Compound	Symmetry	Case	Method	Remark	Result
RhRu₂Ta	P4/mmm, No. 123	-	ML-r²SCAN	-	plasma frequency 6.80 eV
C₆LaSr₂Ti₆	P3̄m1, No. 164	v_{C}⁰, under carbon-rich conditions	ML-r²SCAN	-	formation energy 2.38 eV
P6₃/mmc C(0001)/P6₂22 NbGe₂(0001) junction	-	-	ML-r2SCAN+rVV10	this method failed a lab check	work of separation 0.47 J/m²
amorphous Sb-Ge (14 at.% Ge, balance Sb)	-	-	ML-r2SCAN+D3	a learned potential made the glass	formation energy -0.01 eV/atom
P6/mmm LaZn₅(0001)/Fm3̄m Mg₂Sn(110) junction	-	-	ML-r2SCAN+rVV10	this method failed a lab check	work of separation 1.67 J/m²
amorphous Fe53B28Co11Hf8	-	-	ML-r²SCAN	a learned potential made the glass	density 8.41 g/cm³
AgAsTi	P4/nmm, No. 129	-	ML-r²SCAN	-	shear modulus 36.4 GPa
AlCa₂Cl₁₀Hg₂Tl	P2/c, No. 13	-	ML-r2SCAN+rVV10	-	estimated band gap 2.82 eV
lutetium orthophosphate	I4₁/amd, No. 141	-	ML-r²SCAN	-	mean linear thermal expansion at 300 K 4.4 ppm/K
Fm-3m Pb(110) on R-3c TeO3(01-12)	-	-	ML-r2SCAN+rVV10 with HSE06 band edges	this method failed a lab check	electron barrier -0.03 eV
amorphous SiO₂/HfO₂ with a mixed-oxide dipole layer (50% Ca, 50% U)	-	-	ML-r²SCAN	a learned potential made the glass; this method failed a lab check; the HfO2 is largely crystalline	threshold shift -0.382 V
Se₁₈Si₄V₇	C2/m, No. 12	-	ML-HSE	-	estimated band gap 0.64 eV
amorphous ITZO (In:Sn:Zn = 59:30:11)	-	-	ML-r2SCAN+rVV10	a learned potential made the glass	formation energy -1.75 eV/atom
heteromorphite (Pb₇S₁₉Sb₈)	-	-	ML-r2SCAN+rVV10	-	mean lattice thermal conductivity with one isotope of each element at 300 K by the Boltzmann equation in r2SCAN 0.57 W/(m K)
magnesium metal	Fm3̄m, No. 225	isolated Ge impurity	ML-r²SCAN	-	heat of solution from its element -0.26 eV
KMg₂PSc	P4/nmm, No. 129	(001) slab	ML-r2SCAN+rVV10	-	work function 2.18 eV
Pm3̄m YMg(111)/R3̄ CdSiO₃(101̄4)	-	-	ML-r2SCAN+rVV10 with HSE06 band edges	this method failed a lab check	electron barrier 0.42 eV
junction between GaAs₀.₉₃₇₅Sb₀.₀₆₂₅ and Al₀.₁₂₅Ga₀.₈₇₅Sb on a (001) In₀.₀₆₂₅Al₀.₉₃₇₅P substrate	-	-	ML-HSE06 with spin–orbit coupling	this method failed a lab check	hole barrier from the first layer into the second -1.00 eV
CeClN	P4/nmm, No. 129	at T = 300 K	ML-r²SCAN	-	isotopically pure lattice thermal conductivity 6.5 W/(m K)
Bi₂Cu₃Li	Fm3̄m, No. 225	-	ML-r²SCAN	-	estimated band gap 0.00 eV
Pt₅Y	P6/mmm, No. 191	(202̄1) slab	ML-r²SCAN	-	work function 4.66 eV
amorphous SiO2/HfO2 with an oxide layer of 75% Ti and 25% C	-	-	ML-r²SCAN	a learned potential made the glass; this method failed a lab check; the HfO2 is largely crystalline	threshold shift -0.165 V
amorphous Mo73Ti18In9	-	-	ML-r²SCAN	a learned potential made the glass; the modulus is about 15% above a fully relaxed glass's	Young's modulus 133 GPa
Al₂MgN₄Sn	I4̄2m, No. 121	(102) slab	ML-r²SCAN	-	ionization energy 5.04 eV
Fm3̄m Au(111)/Pm3̄m LaAlO₃(110), fit 2	-	-	ML-r2SCAN+rVV10 with HSE06 band edges	this method failed a lab check	electron barrier 1.77 eV
amorphous aluminum silicon scandium oxide (Si/(Al+Si+Sc) = 0.33, Sc/(Al+Si+Sc) = 0.14)	-	-	an ML model of a learned potential	-	density 2.76 g/cm³
η-Cu₃OTi₃	-	-	ML-r2SCAN+rVV10	-	estimated band gap 0.00 eV
CuAu-ordered copper aluminum sulfide	-	Hᵢ, in the growth limit that most favours this defect	ML-r2SCAN with HSE06 band edges	further charges may be stable	formation energy with Fermi level in mid gap 1.83 eV
Y6MoO12	R-3	Mg on Y's site, in the growth that favours it most	ML-r2SCAN with HSE06 band edges	further charges may be stable	formation energy with Fermi level in mid gap 1.29 eV
ZrTeS bilayer	-	-	ML-r2SCAN+rVV10	this method failed a lab check	work of separation 0.283 J/m²
HfSiO₄–Nb₃Be interface	-	-	ML-r²SCAN	a learned potential made the glass	unrelaxed work of separation 2.14 J/m²
amorphous SiBaYON (26.5 at.% Si, 10.6 at.% Ba, 7.1 at.% Y, 19.6 at.% O and 36.3 at.% N)	-	-	ML-r2SCAN+rVV10	a learned potential made the glass	density 4.12 g/cm³